Surrogate-model predictions

Rb2HgO2(001)/SrZn2P2(10-11) by ML-r²SCAN+rVV10 → W_sep 0.4 J/m2
CuAl2(211)/HfMo2(100) by ML-r²SCAN+rVV10 → W_sep 4.3 J/m2
Pnma YAlO3(100) on P21/m HfSe3(10-1) by ML-r²SCAN+rVV10 → W_sep 1 J/m2
Ta(110)/FeAs2(001) by ML-r²SCAN+rVV10 (remark: this method failed a lab check: work of separation) → W_sep 3.9 J/m2
ZrMo2(111)/Pt3Si(11-1) by ML-r²SCAN+rVV10 → W_sep 5.4 J/m2
P-1 Bi4O7(010) on P63mc CdSe(11-20) by ML-r²SCAN+rVV10 → W_sep 0.7 J/m2
RhTe(10-10)/Mo3Al2C(110) by ML-r²SCAN+rVV10 → W_sep 2.5 J/m2
MnIr(110)/LiBr(110) by ML-r²SCAN+rVV10 (remark: this method failed a lab check: work of separation) → W_sep 0.8 J/m2
YGe3(010)/CuS2(100) by ML-r²SCAN+rVV10 → W_sep 2.3 J/m2
AgMg(110) on WO3(001) by ML-r²SCAN+rVV10 (remark: this method failed a lab check: a work of adhesion's change between two substrates) → W_sep 1.4 J/m2
PdSb2(100)/WB(001) by ML-r²SCAN+rVV10 → W_sep 1.8 J/m2
hexagonal Co(10-10)/BaCu2S2(100) by ML-r²SCAN+rVV10 (remark: this method failed a lab check: work of separation) → W_sep 2.4 J/m2
V5Si3(110)/trigonal SiO2(01-11) by ML-r²SCAN+rVV10 (remark: this method failed a lab check: work of separation) → W_sep 2.4 J/m2
Pnnm FeAs2(010) on P63/mmc MoS2(0001) by ML-r²SCAN+rVV10 → W_sep 0.3 J/m2
Zr3Al3C5(0001)/BAs(111)A by ML-r²SCAN+rVV10 (remark: this method failed a lab check: work of separation) → W_sep 2.6 J/m2
La2Hf2O7(110)/YF3(010) by ML-r²SCAN+rVV10 → W_sep 0.8 J/m2
RuAl(110) on Ti-terminated PbTiO3(100) by ML-r²SCAN+rVV10 (remark: this method failed a lab check: a work of adhesion's change between two substrates) → W_sep 1.9 J/m2
Pmc21 AlInN2(010) [wurtzite (10-10)] on Pnma CaZrO3(100) by ML-r²SCAN+rVV10 → W_sep 1.9 J/m2
I41/amd Sn(101) on P42/nmc Nb4O5(201) by ML-r²SCAN+rVV10 → W_sep 1.4 J/m2
Tb(10-11)/Re(0001) by ML-r²SCAN+rVV10 → W_sep 3.6 J/m2
ScSi(001)/Bi2MgO6(100) by ML-r²SCAN+rVV10 (remark: this method failed a lab check: work of separation) → W_sep 4.9 J/m2
Cd(0001) on WSi2(110) by ML-r²SCAN+rVV10 (remark: this method has passed no lab check, and failed one on pairs that react) → W_sep 1.5 J/m2
Fd-3m LaRu2(100) on Pnma Ir2Si(001) by ML-r²SCAN+rVV10 → W_sep 3.8 J/m2
LaNi2(100)/NaHF2(11-20) by ML-r²SCAN+rVV10 (remark: this method failed a lab check: work of separation) → W_sep 0.8 J/m2
SmRh(111)/InP(111)B by ML-r²SCAN+rVV10 (remark: this method failed a lab check: work of separation) → W_sep 2.8 J/m2
F-43m InP(100) on Fm-3m SnF3(110) by ML-r²SCAN+rVV10 → W_sep 0.7 J/m2
VTc(110)/InAs(110) by ML-r²SCAN+rVV10 (remark: this method failed a lab check: work of separation) → W_sep 2.6 J/m2
YCo5(0001)/RbPrSe2(10-14) by ML-r²SCAN+rVV10 (remark: this method failed a lab check: work of separation) → W_sep 1.5 J/m2
PaAs2(001)/YAg(100) by ML-r²SCAN+rVV10 → W_sep 2.2 J/m2
Na(110) on KCl(001) by ML-r²SCAN+rVV10 (remark: this method failed a lab check: a work of adhesion's change between two substrates) → W_sep 0.2 J/m2
TiC(100)/cubic HfO2(110) by ML-r²SCAN+rVV10 (remark: this method failed a lab check: work of separation) → W_sep 1.2 J/m2
LuIr2(110)/HfSi2(010) by ML-r²SCAN+rVV10 → W_sep 5 J/m2